# ML estimates for possibly hypothetical materials (not first-principles results)

We ran ML-DFT (r2SCAN) on Sr3Sn on amorphous Al2O3 (remark: a learned potential made the glass) and found that its rigid work of separation is 2.36 J m⁻².